formula & method & remark & threshold voltage shift [V] \\
\hline
a-SiO$_{2}$/a-HfO$_{2}$ heterostructure with a ternary oxide interlayer of 50 cation% Ag and 50 cation% Y & ML-r²SCAN & a learned potential made the glass; this method failed a lab check; the HfO2 is largely crystalline & -0.855 \\